Estimates, from a fitted model

Columns: ML-estimated high-frequency dielectric constant; ML-estimated modulus of rigidity [GPa]; ML-estimated Young's modulus E [GPa]
Mo0.95Co0.05S2: 12.8 39.5 100
Ag2BaPbS4 (P31, No. 144): 6.6 15.6 40
BNd3O6: 3.93 53 140
TeBr3: 5.5 6.1 16
Hf6N9Y: 8.7 136 330
Zn2Ge: 17.8 36.2 90
In6Pt5S16: 8.8 26.1 67
C5F9Tl3: 2.67 6.1 16